Output of a DFT surrogate

Calculations on 1L-PdSe<sub>2</sub> on a gold (111) electrode with ML-r2SCAN+rVV10 with HSE06 band edges (remark: this method failed a lab check) yield an n-type barrier height of 0.87 eV.

Calculations on 1L-α-In<sub>2</sub>Se<sub>3</sub> (tetrahedral indium down) on a titanium nitride (100) electrode with ML-r2SCAN+rVV10 with HSE06 band edges (remark: this method failed a lab check) yield an n-type barrier height of -0.11 eV.

Calculations on 1L-GaS on a vanadium nitride (100) electrode with ML-r2SCAN+rVV10 with HSE06 band edges (remark: this method failed a lab check) yield an n-type barrier height of 0.40 eV.

With ML-r2SCAN+rVV10 with HSE06 band edges, we obtain for 1L-HfS<sub>2</sub> on an iridium oxide (110) electrode (remark: this method failed a lab check) an n-type barrier height of 0.98 eV.

With ML-r2SCAN+rVV10 with HSE06 band edges, we obtain for 1L-h-BN on a cobalt disilicide (110) electrode (remark: this method failed a lab check) an n-type barrier height of 3.56 eV.

Calculations on monolayer WSSe (S side down) on V(100) with ML-r2SCAN+rVV10 with HSE06 band edges (remark: this method failed a lab check) yield an n-type barrier height of 0.95 eV.

With ML-r2SCAN+rVV10 with HSE06 band edges, we obtain for 1L-GaS on an osmium (10-10) electrode (remark: this method failed a lab check) an n-type barrier height of 0.90 eV.

Calculations on 1L-ZrSe<sub>3</sub> on a gold (111) electrode with ML-r2SCAN+rVV10 with HSE06 band edges (remark: this method failed a lab check) yield an n-type barrier height of 0.34 eV.